Surrogate-model predictions

compound	symmetry	case	theory	remark	result
monoclinic ZrO2	P21/c	Al on Zr's site next to Ta on Zr's site	ML-estimated DFT-HSE06	-	E_bind (> 0 is attractive) for Al_{Zr}^1- + Ta_{Zr}^1+ → (Al_{Zr}–Ta_{Zr})^0 0.34 eV
4H-SiC	P63mc, No. 186	pair made of Be in an interstitial position and F replacing C (Be_{i}–F_{C})	ML-estimated DFT-HSE06	-	E_bind (> 0 is attractive) for F_{C}^1+ + Be_{i}^0 → (F_{C}–Be_{i})^1+ 1.68 eV
AlN	-	pair made of a native N interstitial and P replacing Al (N_{i}–P_{Al})	surrogate DFT-HSE06	-	E_bind (> 0 is attractive) for Fermi energy at the conduction band edge 0.81 eV
GaN	-	pair made of Be in an interstitial position and Nb replacing Ga (Be_{i}–Nb_{Ga})	ML-predicted DFT-HSE06	-	E_bind (> 0 is attractive) for Fermi energy at the valence band edge -1.62 eV
MgO	Fm-3m	Ge on Mg's site next to a vacancy of Mg	estimated DFT-HSE06	-	E_bind (> 0 is attractive) for Ge_{Mg}^2+ + V_{Mg}^0 → (Ge_{Mg}–V_{Mg})^2+ 0.73 eV
cubic BN	F-43m, No. 216	interstitial Cr (Cr_{i}) diffusion, zinc-blende, q=+2	estimated DFT-HSE06	-	migration barrier 2.45 eV
C	Fd-3m	Si on C's site next to interstitial Li	ML-predicted DFT-HSE06	-	E_bind (> 0 is attractive) for Si_{C}^0 + Li_{i}^1+ → (Si_{C}–Li_{i})^1+ 0.22 eV
diamond-cubic Ge	Fd-3m	Zn on Ge's site next to interstitial Cr	ML-predicted DFT-HSE06	-	E_bind (> 0 is attractive) for Zn_{Ge}^2- + Cr_{i}^2+ → (Zn_{Ge}–Cr_{i})^0 1.47 eV
alpha-Al2O3	R-3c	F on O's site next to Li on Al's site	surrogate DFT-HSE06	-	E_bind (> 0 is attractive) for F_{O}^1+ + Li_{Al}^0 → (F_{O}–Li_{Al})^1+ 0.86 eV
ZnO	-	pair made of Li in an interstitial position and H in an interstitial position (Li_{i}–H_{i})	ML-estimated DFT-HSE06	-	E_bind (> 0 is attractive) for neutral pair from neutral constituents -0.32 eV
monoclinic InGaZnO4	P2/m, No. 10	pair made of F replacing O and Ag replacing Ga (FO–AgGa), ordered arrangement of the alloy atoms	estimated DFT-HSE06	shallow levels aren't counted	E(1+/0) - E_VBM 0.48 eV
beta-Si3N4	-	pair made of Sr replacing Si and S replacing N (SrSi–SN)	estimated DFT-HSE06	shallow levels aren't counted	E(0/1-) - E_VBM 1.73 eV
fluorite CaF2	-	pair made of Te replacing F and Ta replacing Ca (TeF–TaCa)	ML-predicted DFT-HSE06	shallow levels aren't counted	E(5+/4+) - E_VBM 1.64 eV
trigonal SiO2	P3221, No. 154	vacancy-assisted diffusion of substitutional F on O sites, α-quartz, q=+3	ML-estimated DFT-HSE06	-	migration barrier 3.05 eV
zircon-type HfSiO4	-	hafnium divacancy (VHf–VHf)	estimated DFT-HSE06	shallow levels aren't counted	E(2-/4-) - E_VBM 2.36 eV
alpha-SnO	P4/nmm, No. 129	pair made of K in an interstitial position and Sb replacing Sn (K_{i}–Sb_{Sn})	surrogate DFT-HSE06	-	E_bind (> 0 is attractive) for neutral pair from neutral constituents -0.17 eV
orthorhombic NiSi	Pnma, No. 62	vacancy-assisted diffusion of substitutional Na on Ni sites, orthorhombic	surrogate DFT-r2SCAN	-	migration barrier 2.48 eV
β-Ga2O3	C2/m, No. 12	pair made of H in an interstitial position and Mo replacing Ga (H_{i}–Mo_{Ga})	surrogate DFT-HSE06	shallow levels aren't counted	E(2+/1+) - E_VBM 2.72 eV
GaAs	-	pair made of Sc replacing Ga and F replacing As (ScGa–FAs)	ML-DFT-HSE06	shallow levels aren't counted	E(0/2-) - E_VBM 1.25 eV
rutile GeO2	P42/mnm	La on Ge's site next to N on O's site	estimated DFT-HSE06	-	E_bind (> 0 is attractive) for La_{Ge}^0 + N_{O}^2+ → (La_{Ge}–N_{O})^2+ 2.44 eV
zinc-blende AlAs	F-43m	Sc on Al's site next to interstitial Mn	surrogate DFT-HSE06	shallow levels aren't counted	E_CBM - E(1+/0) 0.6 eV
GaP	-	pair made of Na replacing Ga and Cd replacing Ga (NaGa–CdGa)	surrogate DFT-HSE06	shallow levels aren't counted	E(2-/3-) - E_VBM 1.09 eV
m-HfO2	-	pair made of Fe in an interstitial position and Sc replacing Hf (Fe_{i}–Sc_{Hf})	ML-DFT-HSE06	shallow levels aren't counted	E(0/1-) - E_VBM 3.93 eV
ceria (CeO2)	Fm-3m, No. 225	pair made of F in an interstitial position and W replacing Ce (F_{i}–W_{Ce})	estimated DFT-HSE06	shallow levels aren't counted	E(2+/1+) - E_VBM 0.59 eV
alpha-BeO	-	pair made of an O vacancy and Se replacing O (VO–SeO)	ML-predicted DFT-HSE06	-	E_bind (> 0 is attractive) for Se_{O}^0 + V_{O}^2+ → (Se_{O}–V_{O})^2+ 1.03 eV
2H-MoS2	-	pair made of Ti replacing Mo and Hf replacing Mo (TiMo–HfMo)	ML-estimated DFT-HSE06	-	E_bind (> 0 is attractive) for Hf_{Mo}^0 + Ti_{Mo}^0 → (Hf_{Mo}–Ti_{Mo})^0 0.17 eV
hexagonal La2O3	P-3m1	Si on O's site next to interstitial H	surrogate DFT-HSE06	shallow levels aren't counted	E(5+/3+) - E_VBM 2.41 eV
Cu	-	vacancy-assisted diffusion of substitutional P on Cu sites	estimated DFT-r2SCAN	-	migration barrier 0.85 eV
Si	-	pair made of Cu in an interstitial position and substitutional Se (Cu_{i}–Se_{Si})	ML-DFT-HSE06	-	E_bind (> 0 is attractive) for Se_{Si}^0 + Cu_{i}^1+ → (Se_{Si}–Cu_{i})^1+ 0.64 eV
cubic In2O3	-	pair made of Mn replacing In and Ga replacing O (MnIn–GaO)	ML-DFT-HSE06	shallow levels aren't counted	E_CBM - E(0/1-) 0.11 eV
Si2N2O	Cmc21	Re migration by the interstitial mechanism, orthorhombic, charge +2	surrogate DFT-HSE06	-	migration barrier 0.94 eV